# A fitted model's guesses for possibly hypothetical materials (not calculations)

According to ML-r2SCAN, cubic NbGaSrBaO6 (space group F-43m) has an electronic contribution to the dielectric constant from r2SCAN of 4.58.
According to ML-r2SCAN, SbIn3Se6 (space group P21) has an electronic contribution to the dielectric constant from r2SCAN of 8.2.
At the ML-r2SCAN level, rhombohedral Cr2Y6O15 (space group R-3) shows an ε_∞ of 5.62.
At the ML-r2SCANh level, βII-lithium orthovanadate shows an ε_∞ of 2.96.
At the ML-r2SCAN+U and HSE06 level, triclinic Bi5Al5P8O12 (space group P-1) shows an ε_∞ of 6.90.
According to ML-HSE06, orthorhombic Sr2NaAsF10 (space group Cmcm) has an ε_∞ of 2.03.
According to ML-r2SCAN, monoclinic ordered MoAuSe1.5S0.5 (space group C2) has an electronic contribution to the dielectric constant from r2SCAN of 13.3.
According to ML-HSE06, on the structure from r2SCAN, orthorhombic LaNdO3 (space group Pnma) has an ε_∞ of 4.11.